Surrogate-model predictions

{"compound": "zinc-blende GaSb", "space_group": "F-43m", "system": "single Na atom replacing Ga adjacent to the V_Sb defect", "method": "surrogate HSE06", "energy lowering upon pairing, Na_Ga(-2) + v_Sb(+1) → Na_Ga–v_Sb(-1) [eV]": 1.37}
{"compound": "anatase TiO2", "space_group": "I41/amd", "system": "Cu_Ti-Mn_Ti complex", "method": "ML-estimated HSE06", "remark": "shallow levels aren't counted", "transition level above valence band (-3/-4) [eV]": 2.65}
{"compound": "4H-SiC", "space_group": "P63mc", "system": "Fe-on-Si substitution next to a single O atom replacing C", "method": "estimated HSE06", "charge-neutral pair binding energy [eV]": 3.63}
{"compound": "α-quartz SiO2", "system": "one Ca atom in place of a host Si atom next to the Cu_i defect", "method": "surrogate HSE06", "remark": "shallow levels aren't counted", "E(-1/-3) − E_VBM [eV]": 7.44}
{"compound": "Hf0.5Zr0.5O2 in hafnia's polar orthorhombic form, with Hf and Zr in alternate (001) planes", "system": "1NN complex of La occupying one Hf site with S occupying one O site", "method": "ML-HSE06", "binding energy (positive if they attract) (La_Hf(-1) + S_O(0) → La_Hf–S_O(-1)) [eV]": 0.24}
{"compound": "silicon", "system": "one Fe atom in place of a host Si atom immediately neighbouring As occupying one Si site", "method": "ML-predicted HSE06", "binding energy, neutral complex from neutral partners [eV]": 0.33}
{"compound": "monoclinic HfO2", "system": "first-neighbour pair formed by Mg on the Hf sublattice and As on the Hf sublattice", "method": "estimated HSE06", "remark": "shallow levels aren't counted", "transition level above valence band (-1/-3) [eV]": 3.69}
{"compound": "sapphire (Al2O3)", "system": "Cl_O-I_O pair", "method": "estimated HSE06", "charge-neutral pair binding energy [eV]": 2.19}
{"compound": "rhombohedral LaAlO3", "space_group": "R-3c", "system": "Al monovacancy next to the O_La substitutional defect", "method": "ML-HSE06", "binding energy (positive if they attract) (between neutral defects) [eV]": 2.72}
{"compound": "ZrO2", "space_group": "P21/c", "system": "Cr atom at an interstitial site in the +2 charge state, monoclinic", "method": "surrogate HSE06", "migration barrier [eV]": 2.64}
{"compound": "zinc-blende GaAs", "space_group": "F-43m", "system": "Si at a site normally held by Ga as a nearest neighbour of the Cl_As substitutional defect", "method": "ML-estimated HSE06", "binding energy of the pair in charge state -1 [eV]": 0.59}
{"compound": "zinc-blende InP", "space_group": "F-43m", "system": "single F atom replacing P and the F_P substitutional defect side by side", "method": "ML-estimated HSE06", "reaction energy gain for F_P(0) + F_P(0) → F_P–F_P(0) [eV]": 0.98}